Machine-learning estimates for possibly hypothetical materials (not simulated directly)

We ran ML-r2SCAN on Cu2CdSnSe4 [I-42m] and found that its α_V/3 at 300 K is 9 ppm/K.